Surrogate-model predictions

compound & symmetry & case & functional & remark & result \\
\hline
4H-SiC & - & As-on-Si substitution with substitutional Li on the Si site as its nearest neighbour & estimated HSE06 & shallow levels aren't counted & transition level for -1/-2 relative to the VBM 1.5 eV \\
α-quartz SiO2 & P3221 & complex of lithium substituting for silicon and a Mg_Si substitution & estimated HSE06 & - & binding energy (positive if they attract) (Li_Si(0) + Mg_Si(-1) → Li_Si–Mg_Si(-1)) 3.39 eV \\